Fe3H2Se4 has an ML-estimated linear thermal expansion coefficient of 19 10⁻⁶/K.
Mn10Ge3O16 has an ML-estimated linear thermal expansion coefficient of 3.3 10⁻⁶/K.